Estimates, from a fitted model

# ML-estimated room-temperature thermal conductivity [W/(cm K)]; ML-estimated formation enthalpy [eV/atom]; ML-estimated shear modulus [GPa]; ML-estimated volume per atom [Å³]; ML-estimated bulk modulus [GPa]
Ni₀.₀₂Pt₀.₉₈Se₂: 0.041, -0.36, 29, 20.3, 49.5
BaTiHgO₄: 0.013, -2.52, 28, 15.99, 75
C2/m Cd₆Se₅S: 0.016, -0.70, 24, 23.8, 62
Mg₀.₈₂Zn₀.₁₈O: 0.09, -2.88, 110, 9.41, 158
Nd₂Ge₂O₇: 0.022, -2.90, 56, 13.26, 133
Na₇ScAs₂Se₈: 0.0068, -1.06, 13, 24.9, 26.4
Rb₃Tb₃Tl₂Se₇: 0.009, -1.62, 19, 31.2, 33.4
EuSn₂Pt₂: 0.18, -0.86, 28, 22.0, 102